Room-temperature ML-estimated Poisson coefficient of Hf5N3: 0.21